Surrogate-model predictions for known or invented materials

Sr<sub>2</sub>BiInSe<sub>5</sub> (Cmc2<sub>1</sub>) | ML-r2SCAN+rVV10 | estimated least direct gap with spin-orbit coupling 1.57 eV
Cs<sub>8</sub>SnSb<sub>4</sub> (Fd-3m) | ML-HSE | estimated least direct gap with spin-orbit coupling 0.73 eV
C16H14F3NO3 (P-1) | ML-r2SCAN+rVV10 | estimated least direct gap with spin-orbit coupling 3.01 eV
Ca<sub>6</sub>Sb<sub>2</sub>AsN (P1) | ML-r2SCAN+rVV10 | estimated least direct gap with spin-orbit coupling 1.25 eV
NaGd<sub>2</sub>Cl<sub>7</sub> (P-1) | ML-HSE | estimated least direct gap with spin-orbit coupling 5.42 eV
Cs2Ca2USe6 (C2/m) | ML-HSE | estimated least direct gap with spin-orbit coupling 1.85 eV
Li<sub>4</sub>PdGeO<sub>6</sub> (C2) | ML-HSE | estimated least direct gap with spin-orbit coupling 3.88 eV
SrZr4N6 (Cmcm) | ML-HSE | estimated least direct gap with spin-orbit coupling 1.50 eV